Rough figures, taken from calculations and perturbed at random

Ta_Hf-N_O in HfO2 (hafnium(IV) oxide) [Pca21] was studied in approximate HSE06 hybrid DFT (remark: some electrons of N_O–Ta_Hf(-6) may be the host's own; N_O–Ta_Hf(-6) may not be converged; some electrons of N_O–Ta_Hf(-8) may be the host's own; N_O–Ta_Hf(-8) may not be converged), where its E(6-/8-) - E_VBM equals 6.07 eV.
Within approximate HSE06 hybrid DFT, Si_Al-Ca_Al in α-aluminum(III) oxide [R-3c] is found to have an E(+/0) - E_VBM of 0.66 eV.
Ge_Ga-Fe_Ga in GaN (gallium mononitride) was studied in approximate HSE06 hybrid DFT, where its E(+/0) - E_VBM equals 2.56 eV.
Cl on O's site next to F on O's site in monoclinic ZrO2 [P21/c] was studied in approximate HSE06 hybrid DFT, where its E_bind for (Cl_O-F_O)^• from Cl_O^× + F_O^• (isolated defects minus complex) equals 0.29 eV.
Zn_Al-Be_Al in AlN (aluminium nitride) was studied in approximate HSE06 hybrid DFT, where its E_bind for (Be_Al-Zn_Al)^• from Be_Al^× + Zn_Al^• (isolated defects minus complex) equals 0.09 eV.
Cl_C-B_C in 4H-carborundum was studied in approximate HSE06 hybrid DFT, where its E_bind for (B_C-Cl_C)′ from B_C′ + Cl_C^× (isolated defects minus complex) equals 0.13 eV.